## La2Sb on Ge(111)
ML-r2SCAN with HSE06 band edges results
remark: this method failed a lab check
Φ_Bn: 0.42 eV

## Er₅Si₃/Ge (001) stack
ML-r2SCAN with HSE06 band edges results
remark: this method failed a lab check; 4f levels left out
Φ_Bn: 0.29 eV

## Ta3Sn on Si(110)
ML-r2SCAN with HSE06 band edges results
remark: this method failed a lab check
Φ_Bn: 0.38 eV

## Pt/N-terminated diamond (001) stack
ML-r2SCAN with HSE06 band edges results
remark: this method failed a lab check
Φ_Bn: 3.24 eV